Estimated by a model fitted to DFT

R-3m Sr<sub>2</sub>NBr(10-14) on Fm-3m Li<sub>2</sub>Se(110) by ML-estimated r²SCAN+rVV10 -> work of separation W<sub>sep</sub> 0.7 J m-2
Pbam Ru<sub>5</sub>Si<sub>3</sub>(010) on R-3 CaPtF<sub>6</sub>(01-12) by ML-estimated r²SCAN+rVV10 (remark: this method failed a lab check: work of separation) -> work of separation W<sub>sep</sub> 1.1 J m-2
P-3m1 TiSe<sub>2</sub>(0001) on F-43m InP(100) by ML-estimated r²SCAN+rVV10 (remark: this method failed a lab check: work of separation) -> work of separation W<sub>sep</sub> 0.4 J m-2
Fm-3m SnTe(110) on Pn-3m SiC<sub>2</sub>N<sub>4</sub>(100) by ML-estimated r²SCAN+rVV10 -> work of separation W<sub>sep</sub> 0.7 J m-2
P-6m2 TaN(10-10) on P6<sub>3</sub>/mmc Ti(10-10) by ML-estimated r²SCAN+rVV10 -> work of separation W<sub>sep</sub> 4.2 J m-2
P6/mmm BaAg<sub>5</sub>(11-21) on P6<sub>3</sub>/m Nb<sub>3</sub>S<sub>4</sub>(10-10) by ML-estimated r²SCAN+rVV10 -> work of separation W<sub>sep</sub> 1.4 J m-2
Pbca HfO<sub>2</sub>(001) on P2/c InTaO<sub>4</sub>(010) by ML-estimated r²SCAN+rVV10 -> work of separation W<sub>sep</sub> 2.4 J m-2
P4<sub>2</sub>/mnm RuO<sub>2</sub>(100) on P-42<sub>1</sub>m BaTe<sub>3</sub>(100) by ML-estimated r²SCAN+rVV10 (remark: this method failed a lab check: work of separation) -> work of separation W<sub>sep</sub> 1 J m-2
Fm-3m Pt(111) on P4/nmm PbBrF(001) by ML-estimated r²SCAN+rVV10 (remark: this method failed a lab check: work of separation) -> work of separation W<sub>sep</sub> 0.7 J m-2
Ia-3 Y2O3(110) on Ia-3 In2O3(110) by ML-estimated r²SCAN+rVV10 -> work of separation W<sub>sep</sub> 2.8 J m-2
P3<sub>1</sub>21 BeF<sub>2</sub>(10-11) on Pm-3m TlCl(110) by ML-estimated r²SCAN+rVV10 -> work of separation W<sub>sep</sub> 0.6 J m-2
Pnma NiGe(101) on P4/nmm LaOF(101) by ML-estimated r²SCAN+rVV10 (remark: this method failed a lab check: work of separation) -> work of separation W<sub>sep</sub> 1 J m-2